# A fitted model's guesses for materials that may not exist (not first-principles results)

According to ML-r²SCAN+rVV10, hexagonal CdS (10-10) deposited on polar orthorhombic ZrO2 (100) (remark: this method failed a lab check) has a work per unit area to separate the interface into two free surfaces of 0.62 J m⁻².

According to an ML model of the study of a defect (r²SCAN, against HSE06's band edges), a hydrogen interstitial defect in Lu3AlO6 in Ia-3 (remark: further charges may be stable) has a defect formation enthalpy at mid-gap EF under the growth conditions most favourable to the defect of 0.66 eV.